Surrogate-model predictions

We ran ML-estimated HSE06 on a complex of I on the N site and Si on the N site in wurtzite GaN and found that its binding energy in the neutral charge state is 2.25 eV.